Estimates for ideal, clean interfaces

Within ML-r2SCAN+rVV10, Sr3SnO(110) [Pm-3m] with a Cu(110) [Fm-3m] overlayer is found to have a work of separation of 1.39 J/m².
Within ML-r2SCAN+rVV10, Ti3B4(001) [Immm] with a Ti3O(10-10) [P-31c] overlayer is found to have a work of separation of 3.06 J/m².
Tl2O(0001) [R-3m] with a Ti3SiC2(0001) [P63/mmc] overlayer was studied in ML-r2SCAN+rVV10 (remark: this method failed a lab check: work of separation), where its work of separation equals 1.73 J/m².
Li(111) [Im-3m] with a Nb5Ge3(110) [I4/mcm] overlayer was studied in ML-r2SCAN+rVV10, where its work of separation equals 2.27 J/m².
Within ML-r2SCAN+rVV10, BiOF(001) [P4/nmm] with a Rh(111) [Fm-3m] overlayer (remark: this method failed a lab check: work of separation) is found to have a work of separation of 0.79 J/m².
CrSi2(10-10) [P6222] with a Ru5Si3(010) [Pbam] overlayer was studied in ML-r2SCAN+rVV10 (remark: this method failed a lab check: work of separation), where its work of separation equals 4.94 J/m².
Within ML-r2SCAN+rVV10, BaCO3(101) [Pnma] with a Li(100) [Im-3m] overlayer (remark: this method failed a lab check: work of separation) is found to have a work of separation of 0.75 J/m².
Re(0001) [P63/mmc] with a HoRh(110) [Pm-3m] overlayer was studied in ML-r2SCAN+rVV10, where its work of separation equals 3.74 J/m².